Machine-learned estimates follow: all values approximate what the named method would give, and none is a calculation or measurement. Some random noise has been added.

The surrogate r2SCAN meta-GGA prediction for the interface segregation energy of interstitial hydrogen in the interfacial region of ScSi/Ge (001) (remark: an idealized interface) is -2.2 eV.
Modelling the Nb_i–Mn_Hf center in monoclinic hafnium(IV) oxide with surrogate HSE06 hybrid DFT, one finds that the association energy for neutral pair from neutral constituents (energy released on pairing) is 6.84 eV.
As for Bi on Ge's site next to S on Ge's site in zinc-blende SiGe (F-43m, an ordered alloy), the E_bind (neutral pair from neutral constituents, > 0 is attractive) with surrogate HSE06 hybrid DFT comes out at about 0.6 eV.
The surrogate HSE06 hybrid DFT result for the trapping energy (energy released when the neutral cluster binds one more neutral interstitial) of a vacancy with four Sn on neighbouring lattice sites in α-Ge after capturing the Ti_i defect is 1.7 eV.
The E_b for neutral pair from neutral constituents (isolated defects minus complex) that surrogate HSE06 hybrid DFT assigns to vanadium on Si's site next to interstitial Ag in zinc-blende SiGe (F-43m, an ordered alloy) is 1.82 eV.
The separation energy per unit area (after relaxation, impurity kept on the side that minimizes the energy) obtained with surrogate r2SCAN+rVV10 for the Au (001)/Ga₂O₃ (010) (β-gallia type) interface with 2.9 boron atoms per square nanometre (remark: this method failed a lab check: a work of adhesion's change between two substrates) is 1.33 J m⁻².
At the surrogate r2SCAN meta-GGA level, the interfacial segregation energy (energy at the preferred interface site, taking the semiconductor interior as zero) for TiPt₃ on Si (111) with a single aluminum atom replacing Si at the interface (remark: an idealized interface) is -1.53 eV.
In surrogate HSE06 hybrid DFT, the association energy (> 0 is attractive) for neutral pair from neutral constituents associated with Co in an interstitial position adjacent to Ti in an interstitial position in wurtzite gallium nitride (P63mc) is 2.1 eV.
